Neither calculated nor measured, every value below is a machine-learned model's estimate of what the named method would find. Some random noise has been added.

The relaxed film-substrate work of separation obtained with estimated r2SCAN for the Fe(110)/BaO-ended BaSnO3(001) (cubic perovskite structure) interface after the addition of 12.8 atoms/nm² of S (remark: not checked against measurements) is 0.1 J/m².
Within the estimated r2SCAN approximation, the solute segregation energy (energy with the dopant at its preferred interface site less that with it in the semiconductor) for a single Mn interstitial at the plane of contact between Hf5Ge3 and SiGe(001) (remark: an idealized interface) takes the value -2.9 eV.
Our estimated HSE06 estimate of the binding energy for an empty In lattice site adjacent to the Cd_In substitutional defect in zinc-blende InP (remark: all defects neutral) is 0.0 eV.
Estimated HSE06 pair binding energy for a complex of As on the Ge sublattice and the As_Ge substitutional defect at nearest-neighbour separation in germanium (remark: all defects neutral): 0.4 eV.
Applied to a complex of the Cr_B substitutional defect and substitutional Mo on the B site at nearest-neighbour separation in cubic BN, estimated HSE06 gives the neutral binding energy (referenced to the two isolated neutral defects, positive if pairing is favoured) as 0.74 eV.
If estimated HSE06 is used for an added O atom on top of the layer in the first coordination shell of Ag substituting for W in monolayer WSe2, the resulting pair binding strength (energy by which the neutral pair lies below its separate neutral constituents) is 1.0 eV.
Property: relaxed film-substrate work of separation; system: the Ru(0001)/SrF2(110) (fluorite structure) stack with an amount of N equivalent to 3/4 ML between the layers (remark: this method failed a lab check: a work of adhesion's change between two substrates); estimated r2SCAN+rVV10 value: 0.3 J/m2.
With the estimated HSE06 functional, the neutral complex binding energy for Ta at an interstitial site as a nearest neighbour of La on the Si sublattice in Si works out to 2.7 eV.
The value we adopt for the estimated r2SCAN dopant segregation energy (positive if the dopant prefers the semiconductor interior to every interface site) of the Ir2Si/Si(111) interface with the Nb_i defect (remark: an idealized interface) is -2.63 eV.
Q: What is the estimated HSE06 defect-defect binding energy for Mo at a site normally held by Si immediately neighbouring an interstitial O atom in silicon (remark: all defects neutral)? A: 0.63 eV.
In this work, the interfacial segregation energy (energy at the preferred interface site, taking the semiconductor interior as zero) for RhSb (relaxed from COD 9009911) on Si(001) with the Na interstitial at the interface (remark: an idealized interface) at the estimated r2SCAN level is -1.43 eV.
In this work, the interfacial work of separation for Ni(111) bonded to HfSiO4(100) (zircon structure) with 7.7 N atoms per square nanometre in between (remark: this method failed a lab check: a work of adhesion's change between two substrates) at the estimated r2SCAN+rVV10 level is 1.1 J/m2.
Within estimated HSE06, the binding energy (cost of moving the two defects far apart, all species neutral) for Ge (Fd-3m) containing Mg on a host lattice site and a single Na interstitial as nearest neighbours comes to 1.2 eV.
Note on an interface holding C impurities at 1.3e15 cm⁻² between Bi(0001) and tetragonal zirconia-type ZrO2(101) (remark: not checked against measurements): relaxed film-substrate work of separation with estimated r2SCAN is about 0.78 J/m2.
Estimated r2SCAN puts the minimum segregation energy (interface minus semiconductor interior, at the most favourable site) for Zn occupying one Si site in the interfacial region of Sr5Si3/SiGe(001) (remark: an idealized interface) at -1.3 eV.
For an overlayer of Ni(111) on Pt-ended delafossite-type PtCoO2(0001) with 2.1 Mg atoms per square nanometre at the buried interface (remark: not checked against measurements), the interfacial work of separation (both surfaces relaxed, impurity retained by the one that binds it more strongly) at the estimated r2SCAN level of theory is 3.7 J/m2.
Estimated r2SCAN predicts the relaxed work of separation (impurity left on the energetically preferred surface) for Al3Sc(111) bonded to rock salt-type ZrC(001) with a sheet density of 6.8e14 Mn atoms per cm² in between (remark: not checked against measurements) to be 3.3 J/m².
Estimated HSE06 puts the defect-pair binding energy for Ba on the Ge sublattice immediately neighbouring an extra H atom between lattice sites in GeO2 (P3121) (remark: all defects neutral) at 5.3 eV.
